GdBiO3 [Pnma]; ML-hybrid DFT (HSE06); predicted band gap 3.81 eV
Y2PtSn10 [Pbam]; ML-DFT (r2SCAN); plasma frequency 3.53 eV